Estimates, from a fitted model

For each compound: ML-estimated atomic volume [Å³]; ML-estimated formation enthalpy [eV atom⁻¹]; ML-estimated Debye temperature [kelvin]
Gd4InO = 25 -1.3 230
HoCu2Sb = 18.4 -0.56 270
KH8C6N3 = 10.8 -0.10 310
LaCu3 = 18.4 -0.15 220
Br12H3Ho2K3 = 30 -1.7 130
Na2Zn2Pd = 19.8 -0.23 230
CaBa7Cu2O12 = 17.0 -2.4 310
Tm0.1Tb0.9 = 32 -0.08 170
NaEu4C3I3N6 = 21 -1.1 210
CsDyMn2S4 = 26 -1.6 220
InSeO3F = 14.6 -1.6 250
Sr3Lu2Zn5O11 = 13.4 -2.7 390
OsH8I6N2 (P4/mnc, No. 128) = 20 -0.33 140
Ba3AlP3O12 = 14.9 -3.2 380
Rb2AgErF6 = 18.0 -3.2 240
InH4O4Br3N2 = 16.1 -0.64 180